Surrogate-model predictions

[ML-estimated r²SCAN+rVV10] CoPt (100) on top of Hf5Al3N (10-10): separation work = 4.72 J/m^2
[ML-estimated r²SCAN+rVV10] Mo (110) on top of CeO2 (110) (remark: this method failed a lab check: work of separation): separation work = 2.2 J/m^2
[ML-estimated r²SCAN+rVV10] Ta2GaC (0001) on top of RbYS2 (10-11) (remark: this method failed a lab check: work of separation): separation work = 1.29 J/m^2
[ML-estimated r²SCAN+rVV10] TaNi2 (110) on top of RbLuS2 (10-14) (remark: this method failed a lab check: work of separation): separation work = 1.29 J/m^2
[ML-estimated r²SCAN+rVV10] Pm-3m HoTl(100) on P63mc MoN(10-10): separation work = 3.71 J/m^2
[ML-estimated r²SCAN+rVV10] rock-salt NbN (100) on top of Ag (110): separation work = 1.46 J/m^2
[ML-estimated r²SCAN+rVV10] Cu3Al (100) on top of V3S (101): separation work = 2.98 J/m^2
[ML-estimated r²SCAN+rVV10] CrB (111) on top of Ti (0001): separation work = 5.42 J/m^2